Surrogate-model predictions

| formula | method | remark | work of separation [J/m²] |
|---|---|---|---|
| Pm-3m TbZn(110) on Ibam V6Si5(010) | surrogate r2SCAN+rVV10 | - | 3.1 |
| Pm-3m YMg (100) on an I-42d silver indium selenide (103) substrate | surrogate r2SCAN+rVV10 | this method failed a lab check: work of separation | 3 |
| P6/mmm niobium diboride (0001) on a Cmc21 Bi2GeO5 (100) substrate | surrogate r2SCAN+rVV10 | this method failed a lab check: work of separation | 3.8 |
| Fm-3m indium monotelluride (111) on a Pm-3m PrCd (100) substrate | surrogate r2SCAN+rVV10 | - | 2.3 |
| Pm-3m MgPd (110) on a Pnma GaO2H (100) substrate | surrogate r2SCAN+rVV10 | this method failed a lab check: work of separation | 0.7 |
| Fdd2 Y3Ge5(001) on Pm-3m ScPd3(100) | surrogate r2SCAN+rVV10 | - | 3.7 |
| Pm-3m VIr3 (110) on a Pnna tin tungstate (010) substrate | surrogate r2SCAN+rVV10 | this method failed a lab check: work of separation | 1.7 |
| Pm-3m Cu3Au (100) on a Fm-3m Co2FeGa (100) substrate | surrogate r2SCAN+rVV10 | - | 3.6 |